Surrogate-model predictions

ML-r²SCAN+rVV10 predicts that a Ni (111) coating on Sn-terminated 211 MAX-structured Ti<sub>2</sub>SnC (0001) (remark: this method has passed no lab check, and failed one on pairs that react) has a work of separation (WoS) of 3.44 J m-2.
ML-r²SCAN+rVV10 predicts that a film of pyrite CoS<sub>2</sub> (100) on stannite Cu<sub>2</sub>CdSnTe<sub>4</sub> (001) (remark: this method failed a lab check: work of separation) has a work of interfacial separation of 0.54 J m-2.
ML-r²SCAN+rVV10 gives an Au (001) coating on WSi-terminated W5Si3-structured W<sub>5</sub>Si<sub>3</sub> (110) (remark: this method has passed no lab check, and failed one on pairs that react) a work of separation (WoS) of 3.41 J m-2.
ML-r²SCAN+rVV10 predicts that a film of monoclinic Nb<sub>2</sub>Se (001) on hexagonal WC (10-10) has a work of interfacial separation of 1.94 J m-2.
ML-r²SCAN+rVV10 gives a film of hexagonal GaS (0001) on cubic Mg<sub>2</sub>Sn (111) a work of interfacial separation of 0.36 J m-2.
ML-r²SCAN+rVV10 gives a film of cubic DyH<sub>2</sub> (111) on cubic GaN (111)A (remark: this method failed a lab check: work of separation) a work of interfacial separation of 2.47 J m-2.
ML-r²SCAN+rVV10 predicts that a film of bcc Ta (111) on monoclinic Ni<sub>3</sub>Sn<sub>4</sub> (001) has a work of interfacial separation of 3.33 J m-2.
ML-r²SCAN+rVV10 gives a film of tetragonal Ta<sub>2</sub>Si (112) on cubic BaNbO<sub>3</sub> (111) a work of interfacial separation of 3.11 J m-2.
ML-r²SCAN+rVV10 predicts that Pm-3m BaNbO3(100) on Pm-3m LaPb3(110) has a work of interfacial separation of 1.51 J m-2.
ML-r²SCAN+rVV10 predicts that a film of L12 ThRh<sub>3</sub> (110) on cubic ZnSe (100) (remark: this method failed a lab check: work of separation) has a work of interfacial separation of 2.1 J m-2.
ML-r²SCAN+rVV10 predicts that a film of MAX-phase Ti<sub>2</sub>AlN (0001) on tetragonal AgGaSe<sub>2</sub> (103) (remark: this method failed a lab check: work of separation) has a work of interfacial separation of 3.2 J m-2.
ML-r²SCAN+rVV10 predicts that a film of Td-TaIrTe<sub>4</sub> (001) on δ-ZnCl<sub>2</sub> (100) (remark: this method failed a lab check: work of separation) has a work of interfacial separation of 0.37 J m-2.
ML-r²SCAN+rVV10 gives a film of hexagonal CrSi<sub>2</sub> (10-10) on SnSe (010) (Cmcm) a work of interfacial separation of 1.58 J m-2.
ML-r²SCAN+rVV10 gives a Sr3SnO(100) [Pm-3m]/BaSnF6(10-10) [R-3] junction (remark: this method failed a lab check: work of separation) a work of interfacial separation of 2.12 J m-2.
ML-r²SCAN+rVV10 predicts that a film of rhombohedral RbPrSe<sub>2</sub> (10-14) on trigonal BaMg<sub>2</sub>Bi<sub>2</sub> (0001) has a work of interfacial separation of 0.7 J m-2.
ML-r²SCAN+rVV10 predicts that a film of monoclinic Pd<sub>5</sub>B<sub>2</sub> (201) on fcc Pd (111) has a work of interfacial separation of 3.4 J m-2.
ML-r²SCAN+rVV10 predicts that a film of cubic ZrMo<sub>2</sub> (111) on tetragonal WSi<sub>2</sub> (001) has a work of interfacial separation of 4.8 J m-2.
ML-r²SCAN+rVV10 gives a Pd (001) coating on TiSi-terminated Mn5Si3-structured Ti<sub>5</sub>Si<sub>3</sub> (10−11) (remark: this method has passed no lab check, and failed one on pairs that react) a work of separation (WoS) of 4.59 J m-2.
ML-r²SCAN+rVV10 gives a film of monoclinic Ni<sub>3</sub>Sn<sub>4</sub> (100) on trigonal La<sub>2</sub>O<sub>2</sub>S (01-11) (remark: this method failed a lab check: work of separation) a work of interfacial separation of 1.42 J m-2.
ML-r²SCAN+rVV10 predicts that a film of monoclinic NbSe<sub>3</sub> (001) on orthorhombic Sr<sub>2</sub>Nb<sub>2</sub>O<sub>7</sub> (010) (remark: this method failed a lab check: work of separation) has a work of interfacial separation of 0.33 J m-2.
ML-r²SCAN+rVV10 gives a film of cubic Cu<sub>3</sub>Au (111) on AuCu3-type TmIn<sub>3</sub> (100) a work of interfacial separation of 2.38 J m-2.
ML-r²SCAN+rVV10 predicts that a Pb (111) coating on W5Si3-structured Mo<sub>5</sub>Si<sub>3</sub> (101) (remark: this method has passed no lab check, and failed one on pairs that react) has a work of separation (WoS) of 1.9 J m-2.
ML-r²SCAN+rVV10 gives P4/nmm LaCuOS(001) on I4/mmm Ba2SnO4(001) a work of interfacial separation of 1.5 J m-2.
ML-r²SCAN+rVV10 predicts that a film of tetragonal MnGa (001) on tetragonal Ba<sub>2</sub>HfS<sub>4</sub> (001) (remark: this method failed a lab check: work of separation) has a work of interfacial separation of 1.1 J m-2.
ML-r²SCAN+rVV10 predicts that a film of rutile IrO<sub>2</sub> (100) on orthorhombic BaSiO<sub>3</sub> (001) (remark: this method failed a lab check: work of separation) has a work of interfacial separation of 1.33 J m-2.
ML-r²SCAN+rVV10 gives a film of hexagonal WN (10-10) on hexagonal InGaO<sub>3</sub> (11-20) (remark: this method failed a lab check: work of separation) a work of interfacial separation of 1.43 J m-2.
ML-r²SCAN+rVV10 gives I4/mcm Mo2B(211) on P42/mmc PtS(101) (remark: this method failed a lab check: work of separation) a work of interfacial separation of 2.86 J m-2.